Surrogate-model predictions

With estimated r2SCAN+rVV10, we obtain for a Ho(10$\bar{1}$0)/Pt$_2$Si(112) junction a W$_{sep}$ of 4 J/m^2. With estimated r2SCAN+rVV10, we obtain for a ZrB$_2$(11$\bar{2}$0)/Au(110) junction a W$_{sep}$ of 3.05 J/m^2. Calculations on a MgSb$_2$O$_6$(001)/InI(010) junction with estimated r2SCAN+rVV10 yield a W$_{sep}$ of 1.56 J/m^2. Calculations on W(110) on ZnAl2O4(001) (spinel structure) with estimated r2SCAN+rVV10 (remark: this method failed a lab check: a work of adhesion's change between two substrates) yield a W$_{sep}$ of 1.57 J/m^2. Calculations on the Sr(111)/YVO$_4$(110) interface with estimated r2SCAN+rVV10 (remark: this method failed a lab check: a work of adhesion's change between two substrates) yield a W$_{sep}$ of 1.16 J/m^2. Calculations on a TiSi$_2$(001) [Fddd]/As$_2$Te$_3$(100) junction with estimated r2SCAN+rVV10 (remark: this method failed a lab check: work of separation) yield a W$_{sep}$ of 0.81 J/m^2. Calculations on a FeRh(110)/SrAgP(10$\bar{1}$0) junction with estimated r2SCAN+rVV10 (remark: this method failed a lab check: work of separation) yield a W$_{sep}$ of 1.66 J/m^2. Calculations on the CuPd(110)/diamond-type C(110) interface with estimated r2SCAN+rVV10 (remark: this method failed its lab check) yield a W$_{sep}$ of 3.57 J/m^2. With estimated r2SCAN+rVV10, we obtain for F-43m CuBr(110) on Cmc21 Ge2ON2(110) a W$_{sep}$ of 0.79 J/m^2. Calculations on a Ni$_3$P(101)/BaMg$_2$Bi$_2$(0001) junction with estimated r2SCAN+rVV10 (remark: this method failed a lab check: work of separation) yield a W$_{sep}$ of 1.69 J/m^2. Calculations on a ScGe(001)/TiSi(210) junction with estimated r2SCAN+rVV10 yield a W$_{sep}$ of 2.04 J/m^2. With estimated r2SCAN+rVV10, we obtain for Pb(111) on Ta2Si(112) (CuAl2 structure) (remark: this method has passed no lab check, and failed one on pairs that react) a W$_{sep}$ of 2 J/m^2. Calculations on a Pd$_2$Ge(11$\bar{2}$1)/Zr$_3$AlN(001) junction with estimated r2SCAN+rVV10 yield a W$_{sep}$ of 3.32 J/m^2. Calculations on C2/m Nb6C5(11-1) on P63/mmc Ti2InN(0001) with estimated r2SCAN+rVV10 yield a W$_{sep}$ of 4.22 J/m^2. Calculations on a Ba$_2$ZrO$_4$(001)/CuSbS$_2$(001) junction with estimated r2SCAN+rVV10 yield a W$_{sep}$ of 0.52 J/m^2. Calculations on Ce(111) on ZrSi(111) (FeB structure) with estimated r2SCAN+rVV10 (remark: this method has passed no lab check, and failed one on pairs that react) yield a W$_{sep}$ of 2.61 J/m^2. Calculations on a Mo(100)/Cu$_2$CdSiTe$_4$(001) junction with estimated r2SCAN+rVV10 (remark: this method failed a lab check: work of separation) yield a W$_{sep}$ of 2.55 J/m^2. With estimated r2SCAN+rVV10, we obtain for P6/mmm YSi2(10-10) on Pm-3m BaSnO3(110) (remark: this method failed a lab check: work of separation) a W$_{sep}$ of 1.87 J/m^2. Calculations on a Co$_2$MnSi(111)/GdTaO$_4$(010) junction with estimated r2SCAN+rVV10 (remark: this method failed a lab check: work of separation) yield a W$_{sep}$ of 1.57 J/m^2. Calculations on a NbIr(101)/PbZrO$_3$(011) junction with estimated r2SCAN+rVV10 (remark: this method failed a lab check: work of separation) yield a W$_{sep}$ of 2.19 J/m^2. Calculations on a CuAl$_2$(211)/RbO(011) junction with estimated r2SCAN+rVV10 (remark: this method failed a lab check: work of separation) yield a W$_{sep}$ of 0.5 J/m^2. With estimated r2SCAN+rVV10, we obtain for a Nb$_3$Te(111)/NdPt$_2$(100) junction a W$_{sep}$ of 3.59 J/m^2. With estimated r2SCAN+rVV10, we obtain for RuAl(110) on Si-ended Mo5Si3(110) (W5Si3 structure) (remark: this method has passed no lab check, and failed one on pairs that react) a W$_{sep}$ of 3.96 J/m^2. With estimated r2SCAN+rVV10, we obtain for a ZrRh$_3$(100)/TbAs(100) junction a W$_{sep}$ of 3.09 J/m^2. Calculations on P63/mmc PtSn(10-10) on R-3m NaHoS2(10-14) with estimated r2SCAN+rVV10 (remark: this method failed a lab check: work of separation) yield a W$_{sep}$ of 0.79 J/m^2. Calculations on an YZn(110)/ZrTe(10$\bar{1}$0) junction with estimated r2SCAN+rVV10 yield a W$_{sep}$ of 1.42 J/m^2. With estimated r2SCAN+rVV10, we obtain for a Sn(101)/Zr$_2$InN(10$\bar{1}$0) junction a W$_{sep}$ of 1.69 J/m^2. With estimated r2SCAN+rVV10, we obtain for P63/mmc Ti(10-11) on I4/m Nb5Te4(100) a W$_{sep}$ of 1.87 J/m^2. With estimated r2SCAN+rVV10, we obtain for a Hf$_3$Te$_2$(001)/Ir(110) junction a W$_{sep}$ of 1.77 J/m^2. Calculations on a NaCl(100)/triclinic HfZrO$_4$(101) [baddeleyite (-101)] junction with estimated r2SCAN+rVV10 yield a W$_{sep}$ of 0.55 J/m^2. With estimated r2SCAN+rVV10, we obtain for a NbRu(110)/BaO$_2$(110) junction (remark: this method failed a lab check: work of separation) a W$_{sep}$ of 3.86 J/m^2. With estimated r2SCAN+rVV10, we obtain for a CoGa(111)/Nb(111) junction a W$_{sep}$ of 4.67 J/m^2.